Surrogate-model predictions

At the surrogate HSE06 level, the C_O-Sb_Al complex in α-Al2O3 (remark: shallow levels aren't counted) shows an energy of the 0/-2 transition below the conduction band bottom of 2.17 eV.

According to surrogate r2SCAN, W atom at an interstitial site with charge +3 in β-Ga2O3 has a diffusion barrier of 1.39 eV.

According to ML-predicted HSE06, sulfur migration by the vacancy mechanism in SiC (P63mc) (4H, on C's site, paired with a vacancy of C, charge -2) has a migration enthalpy of 3.86 eV.

At the ML-estimated HSE06 level, a Be atom occupying a Hf site paired with F in place of one O atom in monoclinic HfO2 shows a binding energy in the neutral charge state of 4.92 eV.

According to surrogate HSE06, a nearest-neighbor pair of substitutional Zn on the Zr sublattice and Ta at a Zr site in monoclinic ZrO2 (P21/c) has a neutral-state association energy of 3.78 eV.

According to ML-HSE06, Y substituting for Si beside Sr substituting for Si in alpha-quartz SiO2 (remark: shallow levels aren't counted) has a (-2/-3) level measured from the valence band maximum of 4.68 eV.